Machine-learning estimates, not calculations

Task: estimate the estimated r2SCAN+rVV10 result for Pbcn V2C(110) on a Cmc2_1 K2S3(010) substrate (remark: this method failed a lab check: work of separation).
Answer: ideal work of separation 3.54 J/m²

Task: estimate the estimated r2SCAN+rVV10 result for Pmn2_1 TaIrTe4(001) on a Pm-3m PdCu3(100) substrate.
Answer: ideal work of separation 1.25 J/m²

Task: estimate the estimated r2SCAN+rVV10 result for Cmcm SrSn(010) on a P4bm Ba2TiSi2O8(100) substrate (remark: this method failed a lab check: work of separation).
Answer: ideal work of separation 0.8 J/m²

Task: estimate the estimated r2SCAN+rVV10 result for Pm-3m YZn(111) on F-43m BN(111)B (remark: this method failed a lab check: work of separation).
Answer: ideal work of separation 3.72 J/m²

Q: What does estimated r2SCAN+rVV10 give for Pm-3m HoHg(100) on a Pm-3m HfIr3(100) substrate?
A: The ideal work of separation is 4.46 J/m².

Q: What does estimated r2SCAN+rVV10 give for P-31m Ta2N(11-2-1) on a P4_2/mnm IrO2(101) substrate?
A: The ideal work of separation is 4.85 J/m².

Task: estimate the estimated r2SCAN+rVV10 result for Pm-3n V3Si(110) on P212121 KAs(001) (remark: this method failed a lab check: work of separation).
Answer: ideal work of separation 2.06 J/m²

Task: estimate the estimated r2SCAN+rVV10 result for P6422 TaSi2(0001) on P-6m2 GaSe(0001) (remark: this method failed a lab check: work of separation).
Answer: ideal work of separation 0.56 J/m²

Q: What does estimated r2SCAN+rVV10 give for P6/mmm CoSn(0001) on P6/mmm LaZn5(11-21)?
A: The ideal work of separation is 3.06 J/m².

Q: What does estimated r2SCAN+rVV10 give for P6_3/mmc Ti2AlN(0001) on an I-42d ZnSnSb2(110) substrate (remark: this method failed a lab check: work of separation)?
A: The ideal work of separation is 2.81 J/m².

Task: estimate the estimated r2SCAN+rVV10 result for P4/mmm CoPt(001) on a P4/mmm MnIr(101) substrate.
Answer: ideal work of separation 4.62 J/m²

Q: What does estimated r2SCAN+rVV10 give for P6/mmm HfB2(10-11) on P-3m1 SnS2(0001) (remark: this method failed a lab check: work of separation)?
A: The ideal work of separation is 2.38 J/m².

Q: What does estimated r2SCAN+rVV10 give for Pm-3m ScRh3(110) on a Pnma BaCO3(001) substrate (remark: this method failed a lab check: work of separation)?
A: The ideal work of separation is 1.26 J/m².

Task: estimate the estimated r2SCAN+rVV10 result for R-3m Bi(01-12) on an Im-3m Li(110) substrate.
Answer: ideal work of separation 1.4 J/m²

Q: What does estimated r2SCAN+rVV10 give for Fm-3m Pt(110) on a Fd-3m LaPt2(110) substrate?
A: The ideal work of separation is 4.39 J/m².

Q: What does estimated r2SCAN+rVV10 give for Pm-3n Nb3Pt(100) on a Pm-3m BaNbO3(100) substrate?
A: The ideal work of separation is 2.74 J/m².

Task: estimate the estimated r2SCAN+rVV10 result for P6/mmm La10Si8O3(10-10) on a Cmcm BaPd(010) substrate.
Answer: ideal work of separation 1.08 J/m²

Q: What does estimated r2SCAN+rVV10 give for Fd-3m HfW2(111) on an I4/mcm Pt3Ge(101) substrate?
A: The ideal work of separation is 5.66 J/m².

Task: estimate the estimated r2SCAN+rVV10 result for Fm-3m TaC(100) on a P2/c InTaO4(010) substrate (remark: this method failed a lab check: work of separation).
Answer: ideal work of separation 1.4 J/m²

Task: estimate the estimated r2SCAN+rVV10 result for P2_1/c MoO2(010) on a Fdd2 PtF4(100) substrate (remark: this method failed a lab check: work of separation).
Answer: ideal work of separation 2.99 J/m²

Q: What does estimated r2SCAN+rVV10 give for Cmc21 Y3GaO6(110) on P21/m ZrS3(001)?
A: The ideal work of separation is 0.49 J/m².

Q: What does estimated r2SCAN+rVV10 give for P63/mmc CuS(0001) on Pm-3m ScRh3(111)?
A: The ideal work of separation is 2.95 J/m².

Q: What does estimated r2SCAN+rVV10 give for Fm-3m BaSe(100) on a R-3m LaCuO2(11-20) substrate?
A: The ideal work of separation is 0.57 J/m².

Q: What does estimated r2SCAN+rVV10 give for Fm-3m NiSi2(111) on a P6/mmm YCu5(0001) substrate?
A: The ideal work of separation is 3.01 J/m².